CdAg2SiTe4 (space group Pmn21), Ag on the Cd site (Ag_Cd) by ML-DD-RSH-CAM (remark: further charges may be stable) => ε(0/-1) − E_v 0.03 eV
CaFe2O4 (space group Pbcm), Ca and Fe on each other's sites, charge: 0 by ML-r2SCAN => defect formation energy E_form of a closely spaced antisite pair 2.13 eV